Machine-learning estimates, not calculations

surrogate HSE06 predicts that the Li_La-P_La pair in rhombohedral LaAlO3 [R-3c] (remark: shallow levels aren't counted) has a +2/+1 thermodynamic level (from VBM) of 0.58 eV. ML-predicted HSE06 predicts that a single Si atom replacing N directly beside P on the N sublattice in β-Si3N4 (remark: shallow levels aren't counted) has a -1/-3 ionization level above the VBM of 5.41 eV. surrogate HSE06 gives the Mn-on-Ga substitution immediately neighbouring Li at a site normally held by Ga in CuAu-I ordered InGaAs2 [P-4m2] (an ordered alloy) (remark: shallow levels aren't counted) an energy of the 0/-1 transition above the valence band top of 0.11 eV. ML-predicted HSE06 predicts that the V_Sn-Be_i complex in rutile SnO2 (remark: shallow levels aren't counted) has a +2/+1 thermodynamic level (from VBM) of 0.61 eV. ML-predicted HSE06 gives a Ni interstitial beside substitutional C on the Al sublattice in zinc-blende AlAs (remark: shallow levels aren't counted) a (0/-1) level measured from the valence band maximum of 1.45 eV. ML-estimated HSE06 predicts that Sb at an Al site beside Ag on the Al site in α-Al2O3 (remark: shallow levels aren't counted) has a transition level above valence band (+1/0) of 1.4 eV. estimated HSE06 predicts that the nearest-neighbour configuration of Cd at a site normally held by Ca and F at an interstitial site in fluorite CaF2 (remark: shallow levels aren't counted) has a transition level above valence band (-1/-3) of 8.84 eV. ML-predicted HSE06 gives Ga on Ge's site next to interstitial F in argutite (GeO2) (remark: shallow levels aren't counted) a +1/0 thermodynamic level (from VBM) of 0.08 eV. ML-HSE06 predicts that one F atom in place of a host O atom as a nearest neighbour of the C_O substitutional defect in rutile TiO2 (remark: shallow levels aren't counted) has a +5/-1 thermodynamic level (from VBM) of 2.57 eV. ML-estimated HSE06 predicts that Be on Zr's site next to interstitial Cl in monoclinic ZrO2 (remark: shallow levels aren't counted) has a 0/-1 level, VBM-referenced of 1.61 eV. estimated HSE06 gives the Sr_Zn-C_i pair in ZnTe [F-43m] (remark: shallow levels aren't counted) a -1/-2 level, VBM-referenced of 1.55 eV. surrogate HSE06 predicts that the Ca_Hf-Ca_Hf complex in monoclinic HfO2 (remark: shallow levels aren't counted) has a -2/-4 ionization level above the VBM of 2.04 eV. ML-predicted HSE06 predicts that the 1NN complex of interstitial Cr with the Cu_i defect in tetragonal SnO (remark: shallow levels aren't counted) has a ε(+3/+2) above the valence band maximum of 0.23 eV. ML-predicted HSE06 gives Si substituting for O adjacent to B at a site normally held by Zn in wurtzite ZnO [P63mc] (remark: shallow levels aren't counted) a transition level above valence band (+3/+1) of 0.7 eV. ML-estimated HSE06 gives the Sb-on-Ga substitution and an empty O lattice site side by side in beta-Ga2O3 [C2/m] (remark: shallow levels aren't counted) a +1/0 ionization level above the VBM of 3.43 eV. ML-estimated HSE06 gives the K_Mg-La_Mg pair in MgO [Fm-3m] (remark: shallow levels aren't counted) a +1/0 charge-state transition energy above the VBM of 0.44 eV. surrogate HSE06 gives the Mg-on-Si substitution with a single Zn atom replacing C as its nearest neighbour in 4H-SiC (remark: shallow levels aren't counted) a transition level above valence band (0/-1) of 1.31 eV. estimated HSE06 predicts that substitutional carbon on the boron sublattice next to a Ni_i interstitial in h-BN [P63/mmc] (remark: shallow levels aren't counted) has a thermodynamic charge transition level (+1/0) from the valence band of 3.16 eV. ML-predicted HSE06 predicts that the N_O-Ta_Y complex in bixbyite Y2O3 (remark: shallow levels aren't counted) has a position of the +2/+1 level above the VBM of 1.46 eV. ML-predicted HSE06 gives the 1NN complex of Cr at an interstitial site with a single Na interstitial in diamond cubic Si (remark: shallow levels aren't counted) a position of the +2/+1 level above the VBM of 0.66 eV. surrogate HSE06 gives a complex of one As atom in place of a host O atom and substitutional Fe on the Ti site at nearest-neighbour separation in tetragonal SrTiO3 [I4/mcm] (remark: shallow levels aren't counted) a (-2/-3) level measured from the valence band maximum of 3.11 eV. estimated HSE06 gives a vacancy of N next to interstitial F in alpha-GaN (remark: shallow levels aren't counted) a transition level above valence band (+2/0) of 1.19 eV. estimated HSE06 gives the Fe interstitial adjacent to Cu at an interstitial site in zinc-blende SiGe [F-43m] (an ordered alloy) (remark: shallow levels aren't counted) a location of ε(0/-1) above the valence band edge of 0.96 eV. ML-HSE06 predicts that one Fe atom in an interstitial position adjacent to N substituting for O in crystalline InGaZnO4, with Ga and Zn ordered in rows (remark: shallow levels aren't counted) has a +7/+3 ionization level above the VBM of 0.24 eV. ML-HSE06 hybrid DFT predicts that the complex formed by Hf at the Cd position and vanadium at an interstitial site in zinc-blende cadmium(II) telluride [No. 216] (remark: shallow levels aren't counted) has a (1+/2+) thermodynamic transition level above the valence band edge of 1.25 eV. estimated HSE06 gives the Fe_Hf-Sc_Hf pair in HfZrO4 [Pc] (an ordered alloy) (remark: shallow levels aren't counted) a transition level above valence band (+2/+1) of 0.39 eV. ML-predicted HSE gives carbon on the oxygen site neighboring the vanadium interstitial in hexagonal La2O3 (remark: shallow levels aren't counted) a transition level above valence band (0/-1) of 3.73 eV. estimated HSE06 predicts that the Si_S-Be_i complex in 2H-MoS2 [P63/mmc] (remark: shallow levels aren't counted) has a transition level above valence band (+1/0) of 0.3 eV. ML-HSE06 predicts that the nearest-neighbour configuration of an extra H atom between lattice sites and substitutional Ge on the Si site in zircon (ZrSiO4) (remark: shallow levels aren't counted) has a transition level above valence band (+1/-1) of 4.51 eV. estimated HSE06 predicts that K on Ga's site next to Se on P's site in zinc-blende GaP (remark: shallow levels aren't counted) has a transition level above valence band (0/-1) of 0.5 eV. ML-estimated HSE06 gives the S-on-O substitution paired with the Te-on-O substitution at nearest-neighbour distance in bixbyite In2O3 (remark: shallow levels aren't counted) a ε(+4/+2) above the valence band maximum of 0.88 eV. surrogate HSE06 gives In at a site normally held by Al adjacent to Fe on the Al sublattice in wurtzite AlN (remark: shallow levels aren't counted) a (+1/0) level measured from the valence band maximum of 0.45 eV.